crystal, space group, system, method, remark, result
orthorhombic MgSiP2, No. 33, antimony dopant on a phosphorus site, ML-r2SCAN with HSE06 band edges, further charges may be stable, E(0/−) - E_VBM 2.43 eV
"Al0.5Ga0.5As0.8125Sb0.1875–In0.125Al0.75Ga0.125As0.625Sb0.375 heterointerface, strained to GaSb (110)", -, -, ML-HSE06 + SOC, this method failed a lab check, conduction band offset ΔEc (positive if lower in Al0.5Ga0.5As0.8125Sb0.1875) 0.44 eV
SrSi on an AlGaN2(0001) substrate, -, -, ML-DFT-r2SCAN, -, interfacial energy per unit area (γ_int) 1.01 J/m2
rhombohedral Cs4BrN3O12, No. 160, -, ML-DFT-r2SCAN, -, static relative permittivity 5.71
amorphous As58S37Se5, -, -, ML-r2SCAN+rVV10, a learned potential made the glass, formation energy 0.00 eV atom⁻¹
tetragonal PrHfPt, No. 129, -, ML-DFT-r2SCAN, -, bulk elastic modulus 100 GPa
amorphous In69Ga31 oxide, -, -, ML-r2SCAN+rVV10, a learned potential made the glass, Young's modulus 110 GPa
monoclinic CdMg2O3(10-1), No. 12, -, ML-r2SCAN+U, -, ionisation energy 5.19 eV